This document contains no calculations or measurements, only machine-learned estimates of what each named method would give. Some random noise has been added.

Density functional theory with ML-predicted r2SCAN meta-GGA puts the segregation energy (energy change on moving the dopant from inside the semiconductor to its most stable interface site) for interstitial Ti at the interface that Si(111) forms with Zn (hcp) (remark: an idealized interface) at -1.7 eV.
Q: What is the ML-predicted HSE06 hybrid DFT complex binding energy (energy released on pairing) for neutral defects for Br on O's site next to Sb on O's site in wurtzite ZnO (P63mc)? A: about 0.71 eV.
With the ML-predicted r2SCAN meta-GGA functional, the segregation energy per atom (most stable interface position minus a position inside the semiconductor) for a single P atom replacing Si placed at the ZrAg (relaxed from COD 1509569)-on-Si(100) interface (remark: an idealized interface) works out to -1.92 eV.
With ML-predicted r2SCAN meta-GGA, the relaxed adhesion energy (work per area to split the interface, minimized over which surface keeps the impurity) for Pt(001) on La₂SiO₅(100) with F at a coverage of 1/4 ML where the two meet (remark: not checked against measurements) is about 0.7 J/m².
We consider Zn occupying one Si site located at the Si(111)/VGe₂ boundary (remark: an idealized interface), for which the ML-predicted r2SCAN meta-GGA segregation energy (energy change on moving the dopant from inside the semiconductor to its most stable interface site) is -1.6 eV.
